Estimated by a model fitted to DFT

| Compound | Symmetry | Case | Theory | Remark | Result |
|---|---|---|---|---|---|
| 4H-CSi | P6$_3$mc | As–Fe defect pair (As$_{C}$–Fe$_{i}$) | estimated HSE06 | shallow levels aren't counted | transition level above valence band (+2/+1) 1.53 eV |
| alpha-quartz SiO2 | P3221 | interstitial N next to interstitial O | ML-predicted HSE06 | shallow levels aren't counted | transition level above valence band (+1/0) 2.28 eV |
| cubic Y2O3 | Ia-3 | Ca on Y's site next to In on Y's site | ML-predicted HSE06 | shallow levels aren't counted | transition level above valence band (-1/-2) 5.51 eV |
| monoclinic HfO$_2$ | P2$_1$/c | Re–Be defect pair (Re$_{Hf}$–Be$_{i}$) | ML-predicted HSE06 | - | binding energy (positive if they attract) (Re_Hf(+1) + Be_i(+2) → Re_Hf–Be_i(+3)) -0.24 eV |
| wurtzite GaN | - | Cu–Mg defect pair (Cu$_{Ga}$–Mg$_{Ga}$) | ML-HSE06 | - | binding energy (positive if they attract) (Cu_Ga(0) + Mg_Ga(-1) → Cu_Ga–Mg_Ga(-1)) 0.13 eV |
| wurtzite AlN | P63mc | Mg on Al's site next to Sn on Al's site | ML-HSE06 | - | binding energy (positive if they attract) (Mg_Al(-1) + Sn_Al(+1) → Mg_Al–Sn_Al(0)) 0.56 eV |
| CuAu-type In$_{0.5}$Ga$_{0.5}$As | - | Ge–In defect pair (Ge$_{In}$–In$_{i}$), ordered alloy structure | ML-HSE06 | - | binding energy (positive if they attract) (between neutral defects) 0.15 eV |
| HfZrO4 | Pc | Al on Hf's site next to Be on Hf's site, an ordered alloy | estimated HSE06 | - | binding energy (positive if they attract) (between neutral defects) 1.43 eV |
| Y3Al5O12 | Ia-3d | W migration by the interstitial mechanism, garnet, charge +2 | surrogate HSE06 | - | migration barrier 1.39 eV |
| C | Fd$\bar{3}$m | Sb–C defect pair (Sb$_{C}$–C$_{i}$) | ML-HSE06 | - | binding energy (positive if they attract) (Fermi level at the valence band's top) 0.63 eV |
| monoclinic ZrO2 | P21/c | Ba on Zr's site next to La on Zr's site | ML-estimated HSE06 | - | binding energy (positive if they attract) (between neutral defects) 0.63 eV |
| bixbyite In2O3 | Ia-3 | Nb on In's site next to interstitial H | surrogate HSE06 | - | binding energy (positive if they attract) (Fermi level at the host's own trapped hole's level) -0.55 eV |
| diamond-cubic Ge | Fd$\bar{3}$m | Pt–Zn defect pair (Pt$_{Ge}$–Zn$_{Ge}$) | estimated HSE06 | - | binding energy (positive if they attract) (between neutral defects) 1.11 eV |
| rutile O$_2$Sn | - | Mn–Mo defect pair (Mn$_{Sn}$–Mo$_{Sn}$) | surrogate HSE06 | - | binding energy (positive if they attract) (Fermi level at the valence band's top) -0.95 eV |
| rutile O$_2$Ti | P4$_2$/mnm | migration of the Fe interstitial, neutral charge state | ML-estimated HSE06 | - | migration barrier 0.67 eV |
| zircon-type O$_4$SiZr | - | Li–Sc defect pair (Li$_{Si}$–Sc$_{Zr}$) | estimated HSE06 | shallow levels aren't counted | transition level above valence band (0/-1) 1.41 eV |
| GaInO$_4$Zn | P2/m | Na–Mn defect pair (Na$_{In}$–Mn$_{i}$), ordered alloy structure | surrogate HSE06 | shallow levels aren't counted | transition level below conduction band (+2/+1) 2.11 eV |
| zinc-blende SeZn | F$\bar{4}$3m | migration of the Co interstitial, neutral charge state | ML-r2SCAN | - | migration barrier 0.29 eV |
| tetragonal SrTiO3 | I4/mcm | Ag on Sr's site next to Sn on Ti's site | ML-predicted HSE06 | shallow levels aren't counted | transition level above valence band (0/-1) 0.66 eV |
| β-N$_4$Si$_3$ | - | Ca–H defect pair (Ca$_{Si}$–H$_{i}$) | estimated HSE06 | - | binding energy (positive if they attract) (Ca_Si(-2) + H_i(-1) → Ca_Si–H_i(-3)) -0.7 eV |
| zinc-blende BN | - | F–Sr defect pair (F$_{N}$–Sr$_{B}$) | ML-estimated HSE06 | - | binding energy (positive if they attract) (Fermi level at the valence band's top) 1.46 eV |
| rock-salt MgO | - | Hf–Cl defect pair (Hf$_{Mg}$–Cl$_{i}$) | ML-HSE06 | shallow levels aren't counted | transition level above valence band (+1/0) 5.55 eV |
| A-La$_2$O$_3$ | - | F–Zn defect pair (F$_{O}$–Zn$_{La}$) | ML-predicted HSE06 | shallow levels aren't counted | transition level above valence band (+1/0) 0.76 eV |
| diamond cubic Si | Fd-3m | In on Si's site next to interstitial vanadium (V, which isn't a vacancy) | ML-estimated HSE06 | - | binding energy (positive if they attract) (In_Si(-1) + vanadium_i(+2) → In_Si–vanadium_i(+1)) 1.12 eV |